Approximate values: calculated results with some random noise added.

Here the E(2+/+) - E_VBM for Be on Al's site next to Ca on Al's site in wurtzite AlN (P63mc) (remark: the host may rearrange around Be_Al–Ca_Al(+2); the host may rearrange around Be_Al–Ca_Al(+1)) is given by approximate PBE0 as 0.18 eV.
[approximate HSE06 hybrid DFT] The association energy (energy cost of separating the pair) for p-type limit, EF = Ev for a pair made of a missing Zn atom and a Sn substitutional on Zn in B4 ZnO is about 0.79 eV.
We consider Bi2O3(010) on top of ZnF2(101), for which the approximate r2SCAN+rVV10 with HSE06 band edges VBO (film relative to the substrate) is about 2.9 eV.
Entry for Ga_Si at the a-Ti0.50Si0.50/Si contact (plane 3, site 1, 4 Si neighbours, sample 17): approximate HSE06 + spin-orbit coupling electron injection barrier shift = 0.46 eV.
